These calculated values have been blurred a little, so none is exact.

Evaluating the E_bind of the vacancy-impurity complex (attractive if > 0) for Zn migration by the vacancy mechanism in Mo (Im-3m, bcc, on Mo's site, paired with a vacancy of Mo) with approximate DFT (r2SCAN) gives about 0.1 eV.
Checked the approximate DFT (r2SCAN) E_bind of the vacancy-impurity complex (attractive if > 0) for Mg migration by the vacancy mechanism in Al (Fm-3m, fcc, on Al's site, paired with a vacancy of Al) and got about 0.00 eV.
Approximate DFT (r2SCAN) puts the E_bind of the vacancy-impurity complex (attractive if > 0) for Nb-vacancy-assisted migration of Nb-site Au in bcc niobium at 0.3 eV.
Approximate DFT (r2SCAN) | Mn migration by the vacancy mechanism in Ta (Im-3m, bcc, on Ta's site, paired with a vacancy of Ta) | E_bind of the vacancy-impurity complex (attractive if > 0) | 0.25 eV
The approximate DFT (r2SCAN) E_bind of the vacancy-impurity complex (attractive if > 0) for Rh-vacancy-assisted migration of Rh-site In in fcc rhodium is 0.2 eV.
Turning to Cu-vacancy-assisted migration of Cu-site Pd in fcc copper, the approximate DFT (r2SCAN) E_bind of the vacancy-impurity complex (attractive if > 0) amounts to about 0.05 eV.
In the approximate DFT (r2SCAN) description of Ta-vacancy-assisted migration of Ta-site Zr in bcc tantalum, the E_bind of the vacancy-impurity complex (attractive if > 0) is 0.5 eV.
The approximate DFT (r2SCAN) data give the E_bind of the vacancy-impurity complex (attractive if > 0) for Re migration by the vacancy mechanism in Ti (P63/mmc, hcp, on Ti's site, paired with a vacancy of Ti) as 0.2 eV.
Within approximate DFT (r2SCAN), the E_bind of the vacancy-impurity complex (attractive if > 0) for Mo-vacancy-assisted migration of Mo-site Ag in bcc molybdenum comes to about 0.5 eV.
We report the approximate DFT (r2SCAN) E_bind of the vacancy-impurity complex (attractive if > 0) for Ag-vacancy-assisted migration of Ag-site Si in fcc silver as about 0.11 eV.
The E_bind of the vacancy-impurity complex (attractive if > 0) for Rh-vacancy-assisted migration of Rh-site Ag in fcc rhodium, according to approximate DFT (r2SCAN), is about 0.1 eV.
Based on approximate DFT (r2SCAN), the E_bind of the vacancy-impurity complex (attractive if > 0) for Au-vacancy-assisted migration of Au-site Mn in fcc gold is estimated at about 0.1 eV.
Result for Ir-vacancy-assisted migration of Ir-site Cr in fcc iridium, approximate DFT (r2SCAN) level, E_bind of the vacancy-impurity complex (attractive if > 0): -0.2 eV.
